Neural-network predictions (not simulated directly)

Within ML-r²SCAN+D4, the (0001) surface plane of BiSbTeO<sub>6</sub> in P312 is found to have an ionization energy of 5.29 eV.

A Br<sub>i</sub> center in MgBr<sub>2</sub> in Pbcn was studied in ML-r²SCAN with HSE06 band edges (remark: further charges may be stable), where its transition level above valence band (+1/0) equals 2.01 eV.